compound, space group, case, theory, remark, result
CuAu(101) on VSi2(11−21) (C40 structure), -, -, ML-r2SCAN+rVV10, this method failed a lab check, work of separation 2.65 J/m²
tetragonal GaLiSi2N4, I-42m, temperature: 300, ML-r2SCAN+rVV10, -, mean lattice thermal conductivity with one isotope of each element at 300 K by the Boltzmann equation in r2SCAN 108 W/(m K)
MnNiIr2, P4/mmm, -, ML-r²SCAN, -, formation energy -0.20 eV per atom
Nb3Ga2 deposited on GaN(0001), -, -, ML-r2SCAN with HSE06 band edges, this method failed a lab check, electron barrier 0.83 eV
tetragonal Ga9HfSc2, P4/mmm, -, ML-r²SCAN, -, plasma frequency 6.19 eV
RuAl(110)/ML PtSe2, -, -, ML-r2SCAN+rVV10 with HSE06 band edges, this method failed a lab check, electron barrier 1.11 eV
amorphous Ge75B25 oxide, -, -, ML-r2SCAN+rVV10, a learned potential made the glass, formation energy -1.90 eV/atom
MgRh2O4, Fd-3m, -, "ML-r2SCAN, quasi-harmonic to first order", -, mean linear thermal expansion at 300 K by r2SCAN 4.4 10⁻⁶/K